Estimated by a model fitted to DFT

| crystal | method | remark | W_sep [J/m²] |
|---|---|---|---|
| Cmcm ZrSi2(001) on Fd-3m LaMg2(110) | ML-estimated r²SCAN+rVV10 | - | 2.23 |
| orthorhombic Ni3B(010) grown on cubic NbO(100) | ML-estimated r²SCAN+rVV10 | - | 4.57 |
| P63/mmc PtSb(10-10) on I4/mcm CoSn2(100) | ML-estimated r²SCAN+rVV10 | - | 1.21 |
| hexagonal Pd2Ge(10-10) grown on tetragonal Ba2PbO4(001) | ML-estimated r²SCAN+rVV10 | this method failed a lab check: work of separation | 1.27 |
| tetragonal WSi2(110) grown on antifluorite Na2O(110) | ML-estimated r²SCAN+rVV10 | this method failed a lab check: work of separation | 1.53 |
| hexagonal Ta4AlC3(0001) grown on cubic Nb3Pt(100) | ML-estimated r²SCAN+rVV10 | - | 5.18 |
| sinoite-structured Si2N2O(110) with a CoAl(110) overlayer | ML-estimated r²SCAN+rVV10 | this method failed its lab check | 1.91 |
| cubic GaAs(111)B grown on trigonal La2O2Se(0001) | ML-estimated r²SCAN+rVV10 | - | 1.01 |
| orthorhombic La2TiO5(100) grown on cubic ZnSe(110) | ML-estimated r²SCAN+rVV10 | - | 1.37 |
| cubic Ir(110) grown on hexagonal ScB2(0001) | ML-estimated r²SCAN+rVV10 | - | 5.76 |
| CrB-type TaB(111) grown on rutile RuO2(110) | ML-estimated r²SCAN+rVV10 | - | 3.68 |
| P63/mmc Tm(0001) on Fm-3m YH2(111) | ML-estimated r²SCAN+rVV10 | - | 2.04 |
| β′-NbRu(101) grown on rhombohedral TlBiTe2(0001) | ML-estimated r²SCAN+rVV10 | this method failed a lab check: work of separation | 1.75 |
| hexagonal Pm(0001) grown on rhombohedral KLaS2(0001) | ML-estimated r²SCAN+rVV10 | this method failed a lab check: work of separation | 0.41 |
| SiO2(001) (I-42d) grown on tetragonal HfO2(001) | ML-estimated r²SCAN+rVV10 | - | 2.91 |
| orthorhombic BaZnOS(110) grown on tetragonal CdSnAs2(101) | ML-estimated r²SCAN+rVV10 | - | 0.92 |
| fcc Rh(111) grown on orthorhombic CaSO4(010) | ML-estimated r²SCAN+rVV10 | this method failed a lab check: work of separation | 0.45 |
| monoclinic ZnV2O6(001) grown on cubic KCl(100) | ML-estimated r²SCAN+rVV10 | - | 0.28 |
| fcc Ag(110) grown on pyrochlore Ca2Ta2O7(110) | ML-estimated r²SCAN+rVV10 | this method failed a lab check: work of separation | 0.52 |
| P63/mmc Pt2B(0001) on I4/m Ti4O5(101) | ML-estimated r²SCAN+rVV10 | - | 3.97 |
| monoclinic Co2Al9(101) grown on trigonal Hf2N2S(0001) | ML-estimated r²SCAN+rVV10 | this method failed a lab check: work of separation | 2.03 |
| B2 TbMg(100) grown on monoclinic SrNb2O6(010) | ML-estimated r²SCAN+rVV10 | this method failed a lab check: work of separation | 2.53 |
| cubic Pd3Sn(100) grown on bcc Cs(110) | ML-estimated r²SCAN+rVV10 | - | 1.23 |
| Fm-3m SrTe(100) on Fm-3m NaBr(100) | ML-estimated r²SCAN+rVV10 | - | 0.23 |
| D03 Fe3Al(100) grown on C15 PrMg2(100) | ML-estimated r²SCAN+rVV10 | - | 2.99 |
| Fm-3m YH2(111) on R-3m RbNdS2(10-11) | ML-estimated r²SCAN+rVV10 | this method failed a lab check: work of separation | 0.49 |
| Fd-3m LaNi2(110) on Pm-3m K3AuO(110) | ML-estimated r²SCAN+rVV10 | this method failed a lab check: work of separation | 1.63 |
| α-MoGe2(001) grown on orthorhombic Fe3C(110) | ML-estimated r²SCAN+rVV10 | - | 3.44 |
| orthorhombic MgB4(001) grown on triclinic HfZrO4(110) [baddeleyite (110)] | ML-estimated r²SCAN+rVV10 | - | 1.59 |
| AlB2-type YSi2(11-20) grown on orthorhombic CoB(001) | ML-estimated r²SCAN+rVV10 | - | 3.09 |
| orthorhombic FeAl3Si2(001) grown on half-Heusler ZrCoBi(110) | ML-estimated r²SCAN+rVV10 | this method failed a lab check: work of separation | 2.61 |
| cubic V3Ge(110) grown on cubic RbCl(100) | ML-estimated r²SCAN+rVV10 | this method failed a lab check: work of separation | 0.57 |